Neither calculated nor measured, every value below is a machine-learned model's estimate of what the named method would find. Some random noise has been added.

As for a layer of Ag(111) on a substrate of rutile-type IrO2(110) with 3.6 atoms of C per square nanometre sandwiched between them (remark: not checked against measurements), the relaxed separation energy per unit area with surrogate r2SCAN comes out at 0.1 J/m2.
System: TaC(001) (rock salt structure) covered first with S at a coverage of 0.56 ML and then with Tl(0001) (remark: this method has passed no lab check, and failed one on pairs that react); functional: surrogate r2SCAN+rVV10; relaxed separation work (lower of the values for leaving the impurity on the film or on the substrate): 1.09 J/m2.
In this work, the relaxed work of separation (cost per unit area of detaching the film, with the impurity on the more favourable face) for the Os(0001)/delafossite-type PtCoO2(01-12) stack with a sheet density of 4.3e14 S atoms per cm² between the layers (remark: not checked against measurements) at the surrogate r2SCAN level is 0.45 J/m².
The surrogate r2SCAN+rVV10 relaxed separation energy per unit area for Nb(110) on S-ended 211 MAX-type Ti2SC(0001) with 13.6 Mg atoms per square nanometre between them (remark: this method has passed no lab check, and failed one on pairs that react) is about 2.43 J/m2.
We consider Ir(111)/rhenium diboride-type ReB2(10-10) with 3/4 ML of Cl between film and substrate (remark: this method has passed no lab check, and failed one on pairs that react), for which the surrogate r2SCAN+rVV10 work of separation (relaxed separated slabs minus the joined interface, per unit area, with the impurity on its preferred side) is 1.06 J/m².
For the Au(111)/V-ended cubic perovskite-type SrVO3(001) junction incorporating 4.6 atoms of O per square nanometre (remark: this method has passed no lab check, and failed one on pairs that react), the relaxed work of separation (cost per unit area of detaching the film, with the impurity on the more favourable face) expected from surrogate r2SCAN+rVV10 is 0.59 J/m².
[surrogate r2SCAN] The relaxed separation work for an overlayer of Ga(010) on Y2O3(110) (bixbyite structure) with a sheet density of 8.8e14 Zr atoms per cm² at the buried interface (remark: not checked against measurements) is about 1.5 J/m².
The table lists the surrogate r2SCAN+rVV10 interfacial work of separation for the Cr(110)/TaN(110) (rock salt structure) boundary decorated with 9.8e14 atoms/cm² of H (remark: this method has passed no lab check, and failed one on pairs that react) as 2.88 J/m2.
Going by surrogate r2SCAN, the relaxed work of adhesion for the Sn(100)/MnP-type PtSi(111) stack with F at 5.3 atoms per nm² between the layers (remark: not checked against measurements) should be 0.3 J/m².
The surrogate r2SCAN number for the work of separation after relaxation of the interface between Ag(111) and tetragonal zirconia-type HfO2(101) containing an amount of C equivalent to 0.83 ML (remark: not checked against measurements) is about 0.2 J/m².
The surrogate r2SCAN+rVV10 value of the relaxed separation energy per unit area for an interface holding N at a coverage of 0.17 ML between W(110) and Ta-ended tungsten carbide-type TaN(10-12) (remark: this method has passed no lab check, and failed one on pairs that react) is 4.7 J/m2.
Modelling Sn(100) on LiF(001) (rock salt structure) with C at a coverage of 0.25 ML trapped beneath the film (remark: this method failed a lab check: a work of adhesion's change between two substrates) with surrogate r2SCAN+rVV10, one finds that the work of separation (relaxed, with the impurity staying on whichever surface gives the lower energy) is 0.3 J/m².
